Machine-learning estimates, not calculations

formula	space group	case	functional	remark	result
wurtzite GaN	P63mc	Al on Ga's site next to Ta on Ga's site	ML-predicted HSE06	shallow levels aren't counted	location of ε(+2/+1) above the valence band edge 2.5 eV
Ti	P63/mmc	Mn_Ti + V_Ti complex, hcp	ML-predicted r2SCAN	-	rate-limiting migration barrier 0.71 eV
ZnO	P63mc	interstitial Co diffusion, wurtzite, charge 0	ML-predicted HSE06	-	activation energy for migration 0.54 eV
bulk 2H-WS2	-	mobile interstitial As [+1]	ML-HSE06	-	diffusion barrier 0.78 eV
zinc-blende GaAs	F-43m	one Ni atom in place of a host Ga atom and Ti at a site normally held by Ga side by side	ML-estimated HSE06	-	complex binding energy, Ni_Ga(-1) + Ti_Ga(0) → Ni_Ga–Ti_Ga(-1) 0.02 eV
alpha-quartz SiO2	P3221	Y substituting for Si beside Sc substituting for Si	surrogate HSE06	-	complex binding energy, Sc_Si(0) + Y_Si(0) → Sc_Si–Y_Si(0) 1.23 eV
zinc-blende InP	F-43m	C on P's site next to W on In's site	ML-HSE06	-	binding energy of the 0 complex 0.54 eV
wurtzite AlN	-	Li_i defect as a nearest neighbour of substitutional Hf on the Al site	estimated HSE06	shallow levels aren't counted	+2/+1 transition level relative to the CBM (downward) 1.52 eV
baddeleyite (ZrO2)	-	nearest-neighbour pair of Al occupying one Zr site and the P-on-Zr substitution	surrogate HSE06	shallow levels aren't counted	(+2/+1) level measured from the valence band maximum 0.59 eV
rutile SnO2	P42/mnm	Se on O's site next to interstitial H	ML-predicted HSE06	-	binding energy (Fermi level at the conduction band's bottom) 0.15 eV
zinc-blende ZnS	F-43m	Ca in place of one Zn atom paired with Re on the Zn site	surrogate HSE06	-	complex binding energy with E_F at mid-gap 0.16 eV
bixbyite In2O3	-	Be on In's site next to Ca on In's site	ML-estimated HSE06	-	association energy for Be_In(+1) + Ca_In(0) → Be_In–Ca_In(+1) 1.24 eV
hafnon, HfSiO4	-	nearest-neighbour pair of a vacancy left by a missing Hf atom and substitutional Y on the Si site	ML-estimated HSE06	shallow levels aren't counted	charge transition level (-2/-3) below the conduction band minimum 4.94 eV
monoclinic HfO2	P21/c	Nb substituting for Hf paired with substitutional Na on the Hf site at nearest-neighbour distance	estimated HSE06	-	binding energy (attraction positive) for Na_Hf(0) + Nb_Hf(+1) → Na_Hf–Nb_Hf(+1) 0.23 eV
fluorite CaF2	-	B atom occupying a Ca site paired with substitutional Nb on the Ca sublattice	estimated HSE06	-	energy released by the reaction B_Ca(-2) + Nb_Ca(-1) → B_Ca–Nb_Ca(-3) 1.14 eV
diamond (C)	-	Te at a site normally held by C directly beside the Hf-on-C substitution	ML-HSE06	shallow levels aren't counted	transition level above valence band (0/-1) 5.18 eV
c-Si	-	N_Si substitution next to a sodium interstitial	ML-HSE06	-	binding energy associated with N_Si(0) + Na_i(+1) → N_Si–Na_i(+1) 0.31 eV
YOF	-	+2 state of Cr in interstitial configuration, rhombohedral	ML-HSE06	-	hopping barrier for long-range diffusion 2.04 eV
rock-salt TiC	-	He in interstitial configuration	ML-estimated r2SCAN	-	migration energy 0.9 eV
Al2O3	-	Br_O–V_O pair in charge state +1, θ-phase	surrogate HSE06	-	activation energy for migration 4.17 eV
cuprite Cu2O	-	0 state of Co_i	ML-estimated r2SCAN	-	migration barrier 0.53 eV
h-BN	P63/mmc	P replacing a B atom beside Lu in place of one B atom	estimated HSE06	-	association energy for Lu_B(0) + P_B(-2) → Lu_B–P_B(-2) 1.54 eV
zircon-type ZrSiO4	-	nearest-neighbor pair of a rhenium atom occupying a silicon site and a Nb_Zr substitution	ML-predicted HSE06	-	charge-conserving binding energy for Nb_Zr(0) + Re_Si(-1) → Nb_Zr–Re_Si(-1) 0.88 eV
rhombohedral LaAlO3	-	nearest-neighbour configuration of one Ca atom in place of a host La atom and an interstitial Cu atom	ML-estimated HSE06	-	binding energy (positive if they attract) (between neutral defects) 5.38 eV
beta-Si3N4	P63/m	Ag on Si's site next to Sr on Si's site	surrogate HSE06	-	reaction energy gain for Ag_Si(-2) + Sr_Si(-2) → Ag_Si–Sr_Si(-4) -0.99 eV
4H-SiC	-	substitutional Mg on the C site and one Be atom in place of a host Si atom side by side	estimated HSE06	-	binding energy (positive if they attract) (Be_Si(-2) + Mg_C(0) → Be_Si–Mg_C(-2)) 1.53 eV
quartz-type GeO2	-	Ga on Ge's site next to P on O's site	estimated HSE06	shallow levels aren't counted	ε(-1/-2) referenced to the valence band edge 4.59 eV
cubic Sc2O3	-	As on O's site next to a vacancy of Sc	ML-predicted HSE06	-	association energy for As_O(+1) + v_Sc(-3) → As_O–v_Sc(-2) 2.78 eV
germanium	-	interstitial Cr atom as a nearest neighbour of the Ga-on-Ge substitution	estimated HSE06	-	association energy for Ga_Ge(-1) + Cr_i(+2) → Ga_Ge–Cr_i(+1) 0.81 eV
In0.5Ga0.5As, with In and Ga in alternate (001) planes (the real alloy is mostly random)	-	single F atom replacing As as a nearest neighbour of the Hf_Ga substitutional defect	ML-predicted HSE06	shallow levels aren't counted	position of the +1/-1 level above the VBM 0.61 eV
zinc-blende SiGe	-	nearest-neighbor pair of an extra, interstitial H atom and interstitial Cu, an ordered alloy	ML-HSE06	-	binding energy in the neutral charge state 1.78 eV
2H-MoS2	P63/mmc	Ta on Mo's site next to interstitial S	estimated HSE06	shallow levels aren't counted	+1/0 charge-state transition energy above the VBM 0.72 eV